Sb₄Si₉P₁₀Te₃ in P4₂/mmc; ML-r²SCAN+rVV10; DOS(E_F) 0.121 per eV per atom
B₂GaSb₃ in I4̄m2, 300 K; ML-r²SCAN+rVV10; median relaxation time of heat-carrying phonons 163 ps
TmBe in Pm3̄m; ML-r²SCAN; 650 nm reflectance 48.5 %
KNpO₂(SeO₃) in P1̄; ML-r²SCAN+U; magnetization 0.190 T
Cd₈InCoIr₃ in P3̄m1; ML-r²SCAN; spectral width of the hyperbolic regime 0.000 eV
PdInBr₅ in C2; ML-r²SCAN; volume 32.2 Å³ per atom
ZnNi₄Hg₃Os₄N₂₄ in R3̄; ML-r²SCAN+U; density of states effective mass of holes 3.30 m_0
Ca₄Au in Pm3̄m; ML-r²SCAN; B/G 2.17
BaSrNbSbF14 in P-1, at 300 K; ML-r²SCAN; heat-capacity-weighted anharmonic linewidth (% of frequency) 6.16
LiFeSb₂O₇ in P2₁; ML-r²SCAN+U and HSE06; total IR intensity 9263 km/mol
NbVCu₄ in P6/mmm; ML-r²SCAN; Poisson ratio (ν) 0.305
Si(100)–LaPd₅ interface; ML-r²SCAN with HSE06 band edges (remark: this method failed a lab check); hole Schottky barrier 0.55 eV